Estimated by a model fitted to DFT

* Si in Fd-3m, Ru migration by the interstitial mechanism, diamond-cubic, charge +2: ML-estimated DFT-HSE06 migration barrier 1.38 eV